Neural-network predictions for known or invented materials (not calculations)

BeBr2 (beryllium dibromide) (space group Pa-3) by ML-PBE0 -> static relative permittivity 4.55